Surrogate-model predictions

formula & symmetry & case & method & rate-limiting migration barrier [eV] \\
\hline
HfO2 & Pca21 & O-site Br with an adjacent O vacancy in the +3 charge state, polar orthorhombic & ML-estimated HSE06 & 1.76 \\